A fitted model's guesses for materials that may not exist:

ML-r2SCAN with HSE06's shift run on a-Nb₂O₅–ZrO₂ (40.8 mol% Nb₂O₅, 59.2 mol% ZrO₂) (remark: a learned potential made the glass; this method failed a lab check) finished: predicted optical band gap (Tauc) = 4.3 eV
ML-HSE06 + spin-orbit coupling run on In₀.₃₁₂₅Ga₀.₆₈₇₅As₀.₇₅Sb₀.₂₅/Al₀.₈₇₅In₀.₁₂₅As (substrate: GaAs(001)) (remark: this method failed a lab check) finished: barrier height for electrons going from In₀.₃₁₂₅Ga₀.₆₈₇₅As₀.₇₅Sb₀.₂₅ to In₀.₁₂₅Al₀.₈₇₅As = 0.3 eV
ML-r2SCAN, quasi-harmonic to first order run on Y2AlN3 (P-3m1) finished: r²SCAN orientation-averaged coefficient of linear thermal expansion at 300 K = 10 10⁻⁶/K
ML-r2SCAN+rVV10 run on K₂NaTlCl₆ (P2₁/c) finished: effective mass of electrons = 1.1 mₑ
ML-r2SCAN+U and HSE06 run on Ba₂CaCuAl₂F₁₄ (C2/m) finished: static relative permittivity = 9
ML-r2SCAN+rVV10 run on Pnma Pt2Ge3(100) on P6/mmm ZrB2(10-11) (remark: this method failed a lab check) finished: work of separation W_sep = 3.0 J m⁻²
ML-HSE run on CaMg₂N₂ (P3̄m1), (112̄0) surface plane, from the bulk band edges finished: VBM depth below vacuum = 4.0 eV
ML-r²SCAN run on SrRhSn₂ (Cmcm), (011) surface plane finished: specific surface energy = 0.8 J m⁻²
ML-r²SCAN run on film of Na on InAs(001) finished: interface energy = -0.9 J m⁻²
ML-r2SCAN+rVV10 run on monolayer Bi2Se3 on Bi(01-12) finished: unrelaxed work of adhesion = 0.4 J m⁻²
ML-HSE run on AgBe2AlO4 (P-3m1), neutral O vacancy, O-rich finished: E_form = 5.1 eV
an ML model of the study of a defect (r2SCAN, against HSE06's band edges) run on Sc₂Ge₂O₇ (C2/c), Na interstitial defect (Naᵢ) (remark: further charges may be stable) finished: formation energy of the defect with the Fermi level at mid-gap, under growth conditions that favour it = 0.8 eV
an ML model of a dielectric-dependent hybrid + spin-orbit coupling run on PbHfO₃/CaSnO₃ (substrate: KTaO₃(001)) (remark: this method failed a lab check) finished: barrier height for electrons going from PbHfO₃ to CaSnO₃ = 0.3 eV
ML-r2SCAN+U+rVV10 and HSE06 run on SrHf3Ni3Pb3S13 (Pc) finished: static relative permittivity = 31
ML-r2SCAN+rVV10 run on a-TeO₂–Ta₂O₅–Ga₂O₃ (78 mol% TeO₂, 14.6 mol% Ta₂O₅, 7.3 mol% Ga₂O₃) (remark: a learned potential made the glass) finished: ΔE_f = -1.7 eV per atom
ML-r2SCAN+rVV10 run on PdSe₂ monolayer supported on Ta(110) finished: unrelaxed work of adhesion = 5.6 J m⁻²